Estimated by a model fitted to DFT

1. zirconium oxide ZrO$_{2}$ (P4$_{2}$/nmc, #137), interstitial iron diffusion, tetragonal, +1 charge state: estimated DFT (r2SCAN) migration barrier 2 eV
2. zinc-blende GaAs (F-43m), In on Ga's site next to Sn on Ga's site: ML-hybrid DFT (HSE06) binding energy (positive if they attract) (between neutral defects) -0.02 eV